HgCu4P2Cl4 [#221] / ML-hybrid DFT (HSE06) / clamped-ion dielectric permittivity ε(∞): 5.29